| Formula | Symmetry | System | Functional | Result |
|---|---|---|---|---|
| Na2MnNiP2Pt2S12 | C2/c | at 300 K | ML-r²SCAN+rVV10 | Γ_4ph as a percentage of Γ_total for heat-carrying phonons 15.3 |
| Pt9Pd2Ir | P4/mmm | - | ML-r²SCAN | Drude plasma energy (maximum over directions) 6.00 eV |
| SrUCl6 | R-3 | - | ML-r²SCAN+U | splitting between the lowest CB and the next like-spin CB 0.02 eV |
| Os3Ni6TiY2B6 | R-3m | - | ML-r²SCAN | maximum atomic magnetic moment μ_max 0.299 Bohr magnetons |
| Sr16Mo3As4W | I4/mmm | - | ML-r²SCAN+rVV10 | Im ε_inter at ħω = 2 eV 9.9 |
| Pd12VZr3 | P4/mmm | - | ML-r²SCAN | single-crystal elastic constant C33 276 GPa |
| Ta2Al2Mg2O9 | I4_1/a | - | ML-r²SCAN | transverse sound velocity 3.66 km/s |
| Sc4GeSe2 | Cmcm | - | ML-r²SCAN | TD 362 K |
| MoW3Sc2 | Cmmm | - | ML-r²SCAN | Im ε_inter at ħω = 0.5 eV 87 |
| Sc6Ni2Pd | Immm | - | ML-r²SCAN | CIELAB lightness 78.2 |
| Y3MnAu5 | R-3 | - | ML-r²SCAN | bulk modulus 97 GPa |
| Sn3Rh2Y2 | C2/m | - | ML-r²SCAN | single-crystal elastic constant C44 58.2 GPa |